Calculated results with some random noise added

formula  system  method  remark  transition level ε(2+/+) measured from the VBM [eV]
baddeleyite-type HfO₂  substitutional fluorine on the oxygen site complexed with substitutional aluminum on the hafnium site  approximate HSE06  the host may rearrange around Al_Hf–F_O(+2)  0.49